formula  theory  remark  energy of formation [eV per atom]
a-S40Ge28Se24Si8  ML-r2SCAN+rVV10  a learned potential made the glass  -0.31
a-SiO2-Ta2O5-BaO (molar ratio 70.1:14.9:14.9)  ML-r2SCAN+rVV10  a learned potential made the glass  -3.05
amorphous B42Te58  ML-r2SCAN+rVV10  a learned potential made the glass  0.06
a-H23Si77 (2.302 g/cm3)  ML-r2SCAN+rVV10  a learned potential made the glass  0.25
amorphous Zr58La33N9 oxide  ML-r2SCAN+rVV10  a learned potential made the glass  -3.61
a-ZnO-Al2O3 (molar ratio 70.1:29.9)  ML-r2SCAN+rVV10  a learned potential made the glass  -2.40
a-Se43Ge41Te16  ML-r2SCAN+rVV10  a learned potential made the glass  -0.10
a-ZrO2-Al2O3-In2O3 (molar ratio 81:14.3:4.8)  ML-r2SCAN+rVV10  a learned potential made the glass  -3.44
a-SiO2-ZrO2-CaO-B2O3 (molar ratio 38.5:34.4:22.9:4.2)  ML-r2SCAN+rVV10  a learned potential made the glass  -3.27
amorphous Nb40Zn31S29 oxide  ML-r2SCAN+rVV10  a learned potential made the glass  -2.32
a-Te76Ge18Se6  ML-r2SCAN+rVV10  a learned potential made the glass  0.06
Co75Zr13Fe12 amorphous alloy  ML-r2SCAN meta-GGA  a learned potential made the glass  0.00